Estimates for ideal, clean interfaces

formula & functional & remark & work of separation [J m⁻²] \\
\hline
Fd-3m HfMo2(110) on Pm-3m NbO(110) & surrogate r2SCAN+rVV10 & - & 3.75 \\
Hf$_{3}$Si$_{2}$(110) (P4/mbm)/zinc sulfide (111)A (F$\bar{4}$3m) & surrogate r2SCAN+rVV10 & this method failed a lab check: work of separation & 2.5 \\
scandium monoselenide (100) (Fm$\bar{3}$m)/NdHg(111) (Pm$\bar{3}$m) & surrogate r2SCAN+rVV10 & - & 1.15 \\
cobalt distannide (110) (I4/mcm)/tantalum nitride (10$\bar{1}$0) (P$\bar{6}$2m) & surrogate r2SCAN+rVV10 & - & 2.4 \\